Values estimated by a neural network for materials that may not exist (not calculations):

Co3RhSe8 in C2/m was studied in ML-r2SCAN+rVV10, where its rms electron group velocity at EF equals 4.0 ×10⁵ m/s.
Mg2Rh in I41/amd was studied in ML-r2SCAN, where its ε2 at 1 eV excluding the intraband (Drude) term equals 28.
Within ML-r2SCAN, Cu4Ni4AgPd2 in Cm is found to have a ρ × λ (worst axis) of 14 ×10⁻¹⁶ Ω m².
Ir3CuCo4Zn4Mn4 in R3m was studied in ML-r2SCAN, where its magnetization M equals 0.00 μB/atom.